Output of a DFT surrogate for known or invented materials (not simulated directly)

[ML-DD-RSH-CAM] Cd₃Mg₂Se₅ (space group I-4m2, tetragonal), cadmium on the selenium site (remark: further charges may be stable): transition level below conduction band (+1/0) = 0.72 eV
[ML-HSE06] wurtz-stannite Ag₂S₄SiZn, aluminum substitutional on zinc (remark: further charges may be stable): transition level below conduction band (+1/0) = 0.05 eV
[ML-r2SCAN with HSE06 band edges] iron diarsenide (space group Pnnm, orthorhombic), selenium substitutional on arsenic (remark: further charges may be stable): transition level below conduction band (+1/0) = 0.17 eV
[ML-HSE06] GaInP₂ (space group R3m, rhombohedral), cobalt substitutional on gallium (remark: further charges may be stable): transition level below conduction band (+1/0) = 1.52 eV
[ML-HSE06] LiCuO (space group I4/mmm), Mg on Cu's site (remark: further charges may be stable): transition level below conduction band (+1/0) = 0.47 eV
[ML-HSE06] HgMg₃Te₄ (space group P-43m, cubic), europium substitutional on mercury (remark: further charges may be stable): transition level below conduction band (+1/0) = 1.66 eV
[ML-HSE06] MgCdO2 (space group Cm), interstitial H (remark: further charges may be stable): transition level below conduction band (+1/0) = 0.05 eV
[ML-HSE06] scandium mononitride (space group Fm-3m, cubic), hafnium substitutional on scandium (remark: further charges may be stable): transition level below conduction band (+1/0) = 0.00 eV
[ML-HSE06] Zn4TeSe3 (space group R3m), Al on Zn's site (remark: further charges may be stable): transition level below conduction band (+1/0) = 0.01 eV
[ML-HSE06] CaZn3O4 (space group Cm), F on O's site (remark: further charges may be stable): transition level below conduction band (+1/0) = 0.02 eV
[ML-HSE06] lead(II) selenide (space group R-3m, rhombohedral), selenium self-interstitial (remark: further charges may be stable): transition level below conduction band (+1/0) = 0.57 eV
[ML-DD-RSH-CAM] BrCl₃Mg₂ (space group R-3m, rhombohedral), sulfur substitutional on chlorine (remark: further charges may be stable): transition level below conduction band (+1/0) = 5.89 eV